ML estimates for possibly hypothetical materials

When amorphous Hf28Zr72 is calculated with ML-DFT (r2SCAN) (remark: a learned potential made the glass), the formation energy per atom (E_form) is 0.12 eV per atom.